Compound & Symmetry & Method & Predicted electronic band gap E$_g$ with SOC included [eV] \\
\hline
AgLa5Te8 & F-43m & ML-r2SCAN+rVV10 & 1.34 \\
Lu4Hf3O12 & P1 & ML-HSE06 & 6.16 \\
Cs$_5$BiO$_4$ & C2/m, monoclinic & ML-HSE06 & 2.60 \\
Ag$_2$V$_2$Te$_3$ & P6$_3$/mmc, hexagonal & ML-HSE06 & 1.12 \\
Y$_4$Rh$_8$Ta$_3$NbO$_{28}$ & P2/m, monoclinic & ML-r2SCANh & 1.92 \\
Zr$_3$NbMn$_4$ & Pmmm, orthorhombic & ML-r2SCAN & 0.00 \\
SrTi2O5 & C2/c & ML-GW (G0W0@r2SCAN) & 4.38 \\
RbNpO$_2$ & P-1, triclinic & ML-HSE06 & 1.45 \\